These calculated values have been blurred a little, so none is exact.

[approximate HSE06] The segregation energy relative to bulk germanium for Te replacing Ge or Si at the interface between Ge and the Si(001) substrate (incorporated dose: 1.69x10^14 at/cm2) is about -0.1 eV.
Our approximate HSE06 estimate of the ΔE_seg (Si₀.₅Ge₀.₅ bulk → interface) for Al_Ge or Al_Si at the Si₀.₅Ge₀.₅/Si(111) interface (incorporated dose: 1.95x10^14 at/cm2) (remark: the alloy is an ordered stand-in) is about 0.0 eV.
According to approximate r2SCAN, the ΔE_seg (In₀.₅Al₀.₅As bulk → interface) for S replacing As or P at the interface of In₀.₅Al₀.₅As grown on InP(001) (incorporated dose: 1.43x10^14 at/cm2) equals about -0.1 eV.
We consider Mg replacing Al or Ga at the interface of AlAs grown on GaAs(001) (incorporated dose: 1.56x10^14 at/cm2), for which the approximate HSE06 ΔE_seg (AlAs bulk → interface) is -0.2 eV.
When B_Ge or B_Si at the interface between Si and the Si₀.₇₅Ge₀.₂₅(001) substrate (incorporated dose: 1.66x10^14 at/cm2) (remark: the alloy is an ordered stand-in) is treated with approximate r2SCAN, the ΔE_seg (Si₀.₇₅Ge₀.₂₅ bulk → interface) is -0.1 eV.
The approximate HSE06 value of the ΔE_seg (Al₀.₂₅Ga₀.₇₅N bulk → interface) for an interstitial hydrogen atom at the interface of Al₀.₂₅Ga₀.₇₅N grown on (0001)-oriented GaN (incorporated dose: 2.85x10^14 at/cm2) is about 0.00 eV.
Estimated segregation energy relative to bulk silicon for Zn_Ge or Zn_Si at the interface between Si and the Si₀.₇₅Ge₀.₂₅(001) substrate (incorporated dose: 1.66x10^14 at/cm2) (remark: the alloy is an ordered stand-in) (approximate r2SCAN): about -0.28 eV.
If approximate r2SCAN is used for C substituting for As at the AlAs/GaAs(001) heterointerface (incorporated dose: 1.56x10^14 at/cm2), the resulting ΔE_seg (AlAs bulk → interface) is about -0.2 eV.
In this work, the ΔE_seg (Si₀.₇₅Ge₀.₂₅ bulk → interface) for N_Ge or N_Si at the Si₀.₇₅Ge₀.₂₅/Si(110) interface (incorporated dose: 1.19x10^14 at/cm2) (remark: another sort of site lies lower; the alloy is an ordered stand-in) at the approximate HSE06 level is about 0.01 eV.
This section concerns C_Ge or C_Si at the Si₀.₇₅Ge₀.₂₅/Si(001) interface (incorporated dose: 1.69x10^14 at/cm2) (remark: the alloy is an ordered stand-in), whose ΔE_seg (Si₀.₇₅Ge₀.₂₅ bulk → interface) in approximate HSE06 is about -0.03 eV.
For Sn in place of Ge or Si at the interface of Si0.5Ge0.5 on Si(001) (1.69×10¹⁴ per cm²) (remark: the alloy is an ordered stand-in), the segregation energy relative to bulk silicon at the approximate r2SCAN level of theory is about -0.08 eV.
